Values estimated by a neural network for known or invented materials (not simulated directly).

Calculations on monoclinic ScInSi (P2$_{1}$/m) with ML-r²SCAN yield an absorption cross section per particle volume (C$_{abs}$/V) for a small sphere immersed in water, 700 to 1350 nm of 4.40 μm²/μm³. Calculations on tetragonal Sc$_{3}$Ir$_{2}$Co (P4/mmm) with ML-r²SCAN yield an absorption cross section per particle volume (C$_{abs}$/V) for a small sphere immersed in water, 700 to 1350 nm of 4.91 μm²/μm³. Calculations on trigonal Ti$_{3}$CNS (P$\bar{3}$m1) with ML-r²SCAN yield an absorption cross section per particle volume (C$_{abs}$/V) for a small sphere immersed in water, 700 to 1350 nm of 4.38 μm²/μm³. With ML-r²SCAN, we obtain for tetragonal CaPdAlSi$_{2}$ (I$\bar{4}$m2) an absorption cross section per particle volume (C$_{abs}$/V) for a small sphere immersed in water, 700 to 1350 nm of 7.57 μm²/μm³. With ML-r²SCAN, we obtain for tetragonal Ni$_{7}$TcGe$_{2}$ (I4/mmm) an absorption cross section per particle volume (C$_{abs}$/V) for a small sphere immersed in water, 700 to 1350 nm of 3.35 μm²/μm³. Calculations on Y2Cu4InGe3 (P31m) with ML-r²SCAN yield an absorption cross section per particle volume (C$_{abs}$/V) for a small sphere immersed in water, 700 to 1350 nm of 6.10 μm²/μm³. Calculations on monoclinic B$_{2}$InAl$_{6}$ (C2/m) with ML-r²SCAN yield an absorption cross section per particle volume (C$_{abs}$/V) for a small sphere immersed in water, 700 to 1350 nm of 1.95 μm²/μm³. With ML-r²SCAN, we obtain for orthorhombic Ce$_{5}$Rh$_{2}$Pt$_{2}$ (Cmce) an absorption cross section per particle volume (C$_{abs}$/V) for a small sphere immersed in water, 700 to 1350 nm of 4.36 μm²/μm³. Calculations on trigonal HfNb$_{3}$Ga$_{2}$ (P$\bar{3}$m1) with ML-r²SCAN yield an absorption cross section per particle volume (C$_{abs}$/V) for a small sphere immersed in water, 700 to 1350 nm of 4.30 μm²/μm³. With ML-r²SCAN, we obtain for cubic Hf$_{3}$ZnN (Pm$\bar{3}$m) an absorption cross section per particle volume (C$_{abs}$/V) for a small sphere immersed in water, 700 to 1350 nm of 5.28 μm²/μm³. With ML-r²SCAN, we obtain for Cu2Ni3PtSn4 (Pm) an absorption cross section per particle volume (C$_{abs}$/V) for a small sphere immersed in water, 700 to 1350 nm of 5.14 μm²/μm³. Calculations on tetragonal Ca$_{2}$Zr$_{2}$AlGaSb$_{2}$As$_{2}$ (P4mm) with ML-r2SCAN+rVV10 yield an absorption cross section per particle volume (C$_{abs}$/V) for a small sphere immersed in water, 700 to 1350 nm of 6.34 μm²/μm³.